{"compound": "Ti4BeMoN8", "space_group": "Pmmm", "method": "ML-r2SCANh", "density [g/cc]": 4.74}
{"compound": "HfNb6Al4I9", "space_group": "C2", "method": "ML-r2SCAN+D4", "density [g/cc]": 5.49}